ML estimates for known or invented materials (not calculations):

We ran ML-r²SCAN on the Sb_Sr + Sr_Sb antisite pair in SrSbF$_{5}$ in Pbcm (charge: 0) and found that its E$_{f}$ (close antisite pair) is 1.20 eV.
We ran ML-HSE06 + spin-orbit coupling on the Hg$_{x}$Cd$_{1-x}$S (x = 0.0625)/InAs$_{1-x}$P$_{x}$ (x = 0.625) heterojunction, (110) orientation, at the in-plane lattice constant of GaAs (remark: this method failed a lab check) and found that its conduction band offset E$_{c}$(InAs$_{0.375}$P$_{0.625}$) − E$_{c}$(Hg$_{0.0625}$Cd$_{0.9375}$S) is 0.27 eV.
When the β-Al$_{1.5}$In$_{0.25}$Ga$_{0.25}$O$_{3}$/β-(Al$_{x}$Ga$_{1-x}$)$_{2}$O$_{3}$ (x = 0.375) heterojunction, (010) orientation, at the in-plane lattice constant of β-Al$_{0.75}$In$_{0.5}$Ga$_{0.75}$O$_{3}$ is calculated with an ML model of a dielectric-dependent hybrid + spin-orbit coupling (remark: this method failed a lab check), the valence band offset E$_{v}$(β-Al$_{1.5}$In$_{0.25}$Ga$_{0.25}$O$_{3}$) − E$_{v}$(β-Al$_{0.75}$Ga$_{1.25}$O$_{3}$) is -0.24 eV.
When Tl$_{3}$NbO$_{4}$ in P6$_{3}$ is calculated with ML-r²SCAN, the ε(0) is 12.1.
We ran ML-r2SCAN+U on InTiF$_{3}$ in Pm$\bar{3}$m (remark: without LO-TO splitting) and found that its highest-frequency Γ mode without LO–TO splitting is 402 cm⁻¹.
We ran ML-r2SCAN+rVV10 on La$_{5}$Si$_{2}$P$_{2}$ in Cmce and found that its heat of formation is -1.19 eV atom⁻¹.
When Ca6Fe2Al in P-62m is calculated with ML-r²SCAN, the plasma frequency ω$_{p}$ is 2.01 eV.
When the (01$\bar{1}$2) facet of Hf$_{2}$ZrTaFe$_{8}$ in P3m1 is calculated with ML-r²SCAN, the r²SCAN adsorption energy of Cl is -2.78 eV.
When YTa$_{3}$O$_{6}$ in R$\bar{3}$ (at 300 K) is calculated with ML-r²SCAN, the lattice thermal conductivity κ$_{pure}$ of isotopically pure material is 12.3 W m-1 K-1.
When amorphous Ga75N18Hf7 is calculated with ML-r²SCAN (remark: a learned potential made the glass; the modulus is about 15% above a fully relaxed glass's), the tensile modulus is 89 GPa.
We ran ML-r2SCAN+rVV10 on a-Zn–In–Mg–O (30.7 at.% Zn, 10.9 at.% In, 5.7 at.% Mg and 52.7 at.% O) (remark: a learned potential made the glass) and found that its energy of formation ΔE$_{f}$ is -1.73 eV atom⁻¹.
We ran an ML model of a dielectric-dependent hybrid + spin-orbit coupling on the lanthanum gallate/La$_{0.5}$Bi$_{0.5}$Al$_{0.25}$Sc$_{0.75}$O$_{3}$ heterojunction, (001) orientation, at the in-plane lattice constant of AgNbO$_{3}$ (remark: this method failed a lab check) and found that its conduction band offset E$_{c}$(La$_{0.5}$Bi$_{0.5}$Al$_{0.25}$Sc$_{0.75}$O$_{3}$) − E$_{c}$(LaGaO$_{3}$) is -1.02 eV.
We ran ML-DD-RSH-CAM on a missing oxygen atom in Pb$_{2}$Sn$_{3}$O$_{8}$ in C2/m (remark: further charges may be stable) and found that its (+1/0) donor level above the valence band is 2.27 eV.
We ran ML-HSE on Na2NiCl4 in Pbam and found that its electronic contribution to the dielectric constant is 2.86.
When the (101) facet of ordered Ge$_{0.5}$Sn$_{0.5}$GaO$_{3}$ in Pnnm is calculated with ML-r²SCAN, the valence band maximum below the vacuum level is 6.02 eV.
We ran an ML model of the study of adsorption in HSE06+D4 (starting from r2SCAN's structures) on the (011) facet of NaErP$_{2}$S$_{6}$ in P$\bar{1}$ and found that its energy of adsorption of oxygen from D4-corrected HSE06 is 1.53 eV.
We ran ML-r2SCAN+rVV10 on a-Sn–Al–Zn–O (19 at.% Sn, 9.5 at.% Al, 9.5 at.% Zn and 61.9 at.% O) (remark: a learned potential made the glass) and found that its ρ is 5.71 g/cm³.
When a film of copper(100) [Fm$\bar{3}$m] on magnesium oxide (100) [Fm$\bar{3}$m] is calculated with ML-r2SCAN+rVV10 with HSE06 band edges (remark: this method failed a lab check), the n-type SBH is 3.37 eV.
We ran ML-r2SCAN+rVV10 on Pr4AlIn3Ag8Te16 in Pba2 (at 300 K) and found that its lattice thermal conductivity κ$_{pure}$ of isotopically pure material is 0.40 W m-1 K-1.
We ran ML-r²SCAN on Sr$_{6}$Bi$_{2}$Ru$_{3}$O$_{16}$ in C2 and found that its heat of formation is -2.11 eV atom⁻¹.
When CuMgInTe3 in Cm is calculated with ML-r²SCAN, the direction-averaged phonon thermal conductivity of the isotopically pure crystal at room temperature from the Boltzmann transport equation with r2SCAN is 6.5 W m-1 K-1.
We ran ML-r2SCAN+rVV10 on Nb$_{3}$Au(110) [Pm$\bar{3}$n] on a manganese aluminum (201) [P4/mmm] substrate (remark: this method failed a lab check) and found that its work of interfacial separation is 4.10 J m⁻².
When a-NiSnBTe (atomic ratio Ni:Sn:B:Te = 23:13:9:55) is calculated with ML-r²SCAN (remark: a learned potential made the glass), the ρ is 5.97 g/cm³.
We ran ML-r2SCAN+rVV10 on titanium nitride (001) on rhombohedral MoB2-type molybdenum diboride (10$\bar{1}$4) (remark: this method failed a lab check) and found that its work of separation (WoS) is 2.14 J m⁻².